{"formula": "triclinic C₁₁H₁₄BrNO₂", "sg": "P1̄", "xc": "ML-r2SCAN + spin-orbit coupling", "valence-band spin-splitting coefficient α [eV Å]": 0.0000}
{"formula": "Sr2Mg2As3", "sg": "C2/m", "xc": "ML-r2SCAN + spin-orbit coupling", "valence-band spin-splitting coefficient α [eV Å]": 0.0000}